{"compound": "1L ZrSe₂/In(001) interface", "method": "ML-r2SCAN+rVV10", "W_ad (unrelaxed) [J m-2]": 0.50}
{"compound": "1L WSSe (Se side down)/Os(0001) interface", "method": "ML-r2SCAN+rVV10", "W_ad (unrelaxed) [J m-2]": 1.15}